# Predictions of a model fitted to DFT (not calculations)

* C₁₂H₁₁FO in Cc: ML-r2SCAN with spin–orbit coupling valence-band spin-splitting energy 0.01 meV
* Ca5ZrTa2N8 in R-3m: ML-r2SCAN with spin–orbit coupling valence-band spin-splitting energy 0.00 meV